Estimated by a model fitted to DFT

1. MgO, sodium-manganese pair (Na_Mg–Mn_i): estimated HSE06 binding energy (positive = bound) for (Na_Mg-Mn_i)^••• formed from Na_Mg′ + Mn_i^•••• 1.99 eV
2. monoclinic ZrO2 (space group P2_1/c, no. 14), iron-silicon pair (FeZr–SiZr): ML-predicted HSE06 binding energy (positive = bound) for (Fe_Zr-Si_Zr)^• formed from Fe_Zr^• + Si_Zr^× 0.36 eV
3. m-HfO2, bromine-lithium pair (Br_O–Li_i): surrogate HSE06 binding energy (positive = bound) for (Br_O-Li_i)^× formed from Br_O′ + Li_i^• 0.63 eV
4. alpha-Al2O3, arsenic-germanium pair (AsO–GeAl): ML-estimated HSE06 binding energy (positive = bound) for (As_O-Ge_Al)^•• formed from As_O^• + Ge_Al^• 0.2 eV
5. Ge, phosphorus-sulfur pair (PGe–SGe): ML-predicted HSE06 binding energy (positive = bound) for neutral pair from neutral constituents 0.92 eV
6. 4H-SiC, antimony-fluorine pair (Sb_C–F_i): ML-estimated HSE06 binding energy (positive = bound) for (Sb_C-F_i)^•• formed from Sb_C^• + F_i^• 0.15 eV
7. zircon-type HfSiO4, scandium-titanium pair (ScHf–TiHf): surrogate HSE06 binding energy (positive = bound) for (Sc_Hf-Ti_Hf)′′′ formed from Sc_Hf′ + Ti_Hf′′ -0.61 eV
8. Si, chlorine-chromium pair (Cl_i–Cr_i): surrogate HSE06 binding energy (positive = bound) for (Cl_i-Cr_i)^• formed from Cl_i^× + Cr_i^• 0.93 eV
9. zinc-blende GaAs (space group F-43m), Sn on Ga's site next to interstitial Cu: ML-predicted HSE06 binding energy (positive = bound) for (Sn_Ga-Cu_i)^•• formed from Sn_Ga^• + Cu_i^• -0.27 eV
10. wurtzite GaN (space group P63mc), Mn on Ga's site next to Si on N's site: ML-predicted HSE06 binding energy (positive = bound) for neutral pair from neutral constituents 1.42 eV
11. AlN, cadmium-manganese pair (Cd_Al–Mn_i): ML-predicted HSE06 binding energy (positive = bound) for EF at the CBM 0.32 eV
12. GaP, copper-sodium pair (Cu_i–Na_i): ML-predicted HSE06 binding energy (positive = bound) for (Cu_i-Na_i)^•• formed from Cu_i^• + Na_i^• -0.17 eV
13. β-Ga2O3, indium-zinc pair (InGa–ZnGa): surrogate HSE06 binding energy (positive = bound) for EF at midgap 0.02 eV
14. ZnO, lithium-zinc pair (Li_i–Zn_i): estimated HSE06 binding energy (positive = bound) for EF at the VBM -0.82 eV
15. low quartz (SiO2), vacancy-fluorine pair (V_Si–F_i): ML-estimated HSE06 binding energy (positive = bound) for neutral pair from neutral constituents 2.23 eV
16. 2H-WSe2, silicon-potassium pair (Si_W–K_i): surrogate HSE06 binding energy (positive = bound) for (Si_W-K_i)^× formed from Si_W′ + K_i^• 0.55 eV
17. CuAu-I ordered InGaAs2 (space group P-4m2), Al on In's site next to Si on Ga's site, an ordered alloy: surrogate HSE06 binding energy (positive = bound) for EF at the VBM -0.05 eV
18. HfZrO4 (space group Pc, no. 7), sulfur-tantalum pair (SO–TaHf), chemically ordered alloy: ML-estimated HSE06 binding energy (positive = bound) for Fermi level at the host's own trapped hole's level -0.94 eV
19. zinc-blende ZnS (space group F-43m), Nb on Zn's site next to Sn on Zn's site: ML-predicted HSE06 binding energy (positive = bound) for (Nb_Zn-Sn_Zn)′ formed from Nb_Zn′ + Sn_Zn^× 0.49 eV
20. 2H-MoS2, oxygen-silicon pair (OS–SiMo): ML-HSE06 binding energy (positive = bound) for neutral pair from neutral constituents 0.23 eV
21. beta-Si3N4 (space group P63/m), Al on Si's site next to Ga on Si's site: estimated HSE06 binding energy (positive = bound) for (Al_Si-Ga_Si)^× formed from Al_Si^× + Ga_Si^× 0.31 eV
22. cubic Sc2O3, sodium-for-scandium substitution complexed with a vanadium interstitial: ML-predicted HSE06 binding energy (positive = bound) for (Na_Sc-vanadium_i)^• formed from Na_Sc′′ + vanadium_i^••• 2.31 eV